Estimated by a model fitted to DFT

- LaH2(110) [Fm-3m] grown on TiSe(10-10) [P6_3/mmc]: surrogate r2SCAN+rVV10 work of interfacial separation 1 J/m²
- Cmcm NiB(111) on P4/nmm LaCuOS(001): surrogate r2SCAN+rVV10 (remark: this method failed a lab check: work of separation) work of interfacial separation 1.7 J/m²
- Bi(01-12) [R-3m] grown on CdAs2(110) [I4_122]: surrogate r2SCAN+rVV10 (remark: this method failed a lab check: work of separation) work of interfacial separation 0.7 J/m²
- ScRh3(111) [Pm-3m] grown on BaO(100) [Fm-3m]: surrogate r2SCAN+rVV10 (remark: this method failed a lab check: work of separation) work of interfacial separation 1.2 J/m²
- InN(0001)B [P6_3mc] grown on ZnV2O6(10-1) [C2/m]: surrogate r2SCAN+rVV10 work of interfacial separation 0.9 J/m²
- CuS(0001) [P6_3/mmc] grown on SnTe(100) [Fm-3m]: surrogate r2SCAN+rVV10 (remark: this method failed a lab check: work of separation) work of interfacial separation 0.9 J/m²
- VB2(10-12) [P6/mmm] grown on BaAg5(0001) [P6/mmm]: surrogate r2SCAN+rVV10 work of interfacial separation 2.3 J/m²
- La(001)/IrSi(011) interface: surrogate r2SCAN+rVV10 (remark: this method has passed no lab check, and failed one on pairs that react) work of separation (WoS) 3.4 J/m²
- Pnma ZrGe(001) on P63/mmc Be(10-10): surrogate r2SCAN+rVV10 work of interfacial separation 2.5 J/m²
- Ti(0001) [P6_3/mmc] grown on BaSe3(100) [P-42_1m]: surrogate r2SCAN+rVV10 (remark: this method failed a lab check: work of separation) work of interfacial separation 3.9 J/m²
- Ni3C(01-12) [R-3c] grown on Mo(111) [Im-3m]: surrogate r2SCAN+rVV10 work of interfacial separation 4.8 J/m²
- Fm-3m Al(111) on P3121 Se(10-10): surrogate r2SCAN+rVV10 (remark: this method failed a lab check: work of separation) work of interfacial separation 1.5 J/m²
- Ti5Si4(001) [P4_12_12] grown on ZrRu(100) [Pm-3m]: surrogate r2SCAN+rVV10 work of interfacial separation 4.9 J/m²
- TmIn3(110) [Pm-3m] grown on Au(111) [Fm-3m]: surrogate r2SCAN+rVV10 work of interfacial separation 2.3 J/m²
- ZnSnF6(01-12) [R-3] grown on FeAs2(010) [Pnnm]: surrogate r2SCAN+rVV10 work of interfacial separation 0.6 J/m²
- P42/mnm CrO2(101) on C2/m TaAs2(10-1): surrogate r2SCAN+rVV10 work of interfacial separation 1.7 J/m²